Output of a DFT surrogate for known or invented materials (not calculations):

Task: estimate the ML-r2SCAN+rVV10 result for LaGaO₃(001) with a Bi₂Te₃(0001) overlayer (remark: this method failed a lab check).
Answer: work of separation per unit area 0.35 J m-2

Q: What does ML-r2SCAN+rVV10 give for AlP(111)A with a SrGeTeO₆(0001) overlayer, lattice match 2 (remark: this method failed a lab check)?
A: The work of separation per unit area is 1.07 J m-2.

Task: estimate the ML-r2SCAN+rVV10 result for MgMoN₂(101̄0) with a KTbS₂(101̄1) overlayer, lattice match 2 (remark: this method failed a lab check).
Answer: work of separation per unit area 0.72 J m-2

Task: estimate the ML-r2SCAN+rVV10 result for VFeSb(100) with a MoP(101̄0) overlayer (remark: this method failed a lab check).
Answer: work of separation per unit area 2.90 J m-2